| compound | space group | functional | elastic shear modulus [GPa] |
|---|---|---|---|
| NaY4Se4S4 | F-43m | ML-r²SCAN | 13 |
| HfZr2Ta3Co3Pd3 | Cm | ML-r²SCAN | 58 |
| Ni2SiS4 | Pnma | ML-r²SCAN | 44 |
| Y2HfO3 | Immm | ML-r²SCAN | 84 |
| LaMgPt | Pca21 | ML-r²SCAN | 21 |
| OLa2PdPt2 | Cm | ML-r²SCAN+rVV10 | 33 |
| Cs8(SH)4(SeH)3F | Pm | ML-r²SCAN+rVV10 | 6 |
| Sc15BiTe12Se4 | C2/m | ML-r²SCAN | 37 |
| CuAlGeSiP4 | I-4 | ML-r²SCAN | 60 |
| Sr8BiGe5 | I-4 | ML-r²SCAN+rVV10 | 20 |
| HfMoO4 | C2/m | ML-r²SCAN | 100 |
| SnGeSeHg | R3m | ML-r²SCAN+rVV10 | 16 |
| Na6Ge2BAuO10 | P2/m | ML-r²SCAN | 31 |
| Mn7V2Cr4P4O26 | Imm2 | ML-r²SCAN+U | 67 |
| Y2CoSi2 | C2/m | ML-r²SCAN | 70 |
| Au16FeP15 | P3m1 | ML-PBEsol | 27 |